Estimates, from a fitted model

As for TaLaDy2Ti3O13, its ML-estimated highest phonon frequency is 850 cm⁻¹. As for K8La3GaCr2I15, its ML-estimated highest phonon frequency is 200 cm⁻¹. As for CdP2Pb5O12, its ML-estimated highest phonon frequency is 1100 cm⁻¹. As for CaW0.7Pt0.3O3, its ML-estimated highest phonon frequency is 890 cm⁻¹. As for InTe2I, its ML-estimated highest phonon frequency is 190 cm⁻¹.